Surrogate-model predictions

ML-estimated r2SCAN+rVV10 run on B2 VTc(111)/tetragonal Fe2B(001) finished: work of interfacial separation = 4.97 J m-2
ML-estimated r2SCAN+rVV10 run on Pmmn CuTe(001) on Pm-3m CoGa(110) finished: work of interfacial separation = 1.12 J m-2